triclinic Sc2Al6In3GaSb12 (space group P-1) by ML-DFT (r2SCAN) → average LTC at 300 K excluding isotope scattering, from r2SCAN Boltzmann transport calculations 7.3 W/m·K
trigonal In5Al2N7 (space group P3_1), temperature: 300 by ML-DFT (r2SCAN) → average LTC at 300 K excluding isotope scattering, from r2SCAN Boltzmann transport calculations 40 W/m·K
PtSc7W12O48 (space group P1), at 300 K by ML-r2SCAN+U → κL (isotopically pure) 1.51 W/m·K
triclinic Ni2Ga2O5 (space group P-1) by ML-DFT (r2SCAN) → average LTC at 300 K excluding isotope scattering, from r2SCAN Boltzmann transport calculations 15.1 W/m·K